These calculated values have been blurred a little, so none is exact.

For arsenic incorporated in the film on the Si site surrounded by 4 Ti and 3 Si atoms (site 11) in wide sample 5 of silicon contacted with amorphous Ti0.50Si0.50, the approximate r2SCAN (Ansatz, on VASP's structure, k points: 3) change in electron Schottky barrier height is about 0.00 eV.
Approximate HSE06 (VASP, unrelaxed) | a-Mo0.33Si0.67/Si contact sample 3 with interstitial Al in the film (site 2, neighbors: 1 Mo, 5 Si) | change in electron Schottky barrier height | about -0.31 eV
The approximate r2SCAN (VASP, relaxed) functional places the change in electron Schottky barrier height for the Si-site Sn impurity in the amorphous overlayer of Ti0.33(Si,Ge)0.67/Si0.5Ge0.5 contact sample #4 (site #7, neighbors Ti ×4, Ge ×2, Si ×2) at about -0.12 eV.
In this work, the change in electron Schottky barrier height for Ga for Ge in plane 4 (site 3, with 2 Ge and 2 Si as neighbours) at a contact of amorphous Ti0.50(Si,Ge)0.50 on Si0.5Ge0.5, sample 1 at the approximate HSE06 + spin-orbit coupling level is 0.76 eV.
Based on approximate r2SCAN (VASP, relaxed, force limit: 0.01, spin orbit: False), the change in electron Schottky barrier height for silicon contacted by amorphous Ti0.50Si0.50 (sample 10) with In in place of Si at site 1 of plane 5 (4 neighboring Si atoms) is estimated at about 0.9 eV.
Estimated change in electron Schottky barrier height for C for Si in the film (site 3, with 3 Ni and 2 Si as neighbours) at a contact of amorphous Ni0.50Si0.50 on Si, sample 3 (approximate r2SCAN (VASP, relaxed)): about -0.11 eV.
The approximate r2SCAN (VASP, relaxed, spin orbit: False) functional places the change in electron Schottky barrier height for In for Ge in plane 1 (site 3, with 2 Ge and 2 Si as neighbours) at a contact of amorphous Ti0.50(Si,Ge)0.50 on Si0.5Ge0.5, sample 7 at about 0.38 eV.
